Values estimated by a neural network:

ML-r²SCAN+rVV10 predicts that orthorhombic C<sub>15</sub>H<sub>12</sub>BrNO<sub>2</sub> in #36 has a CBM effective mass of 5.9 m₀. ML-r²SCAN+rVV10 predicts that orthorhombic Li<sub>2</sub>ZnZrSb<sub>8</sub>O<sub>16</sub> in #21 has a CBM effective mass of 0.97 m₀. ML-r²SCAN+rVV10 predicts that monoclinic C<sub>2</sub>H<sub>6</sub>BaO<sub>6</sub> in #14 has a CBM effective mass of 5.1 m₀. ML-r2SCAN gives orthorhombic Rb<sub>2</sub>SiP<sub>2</sub> in #72 a CBM effective mass of 0.93 m₀.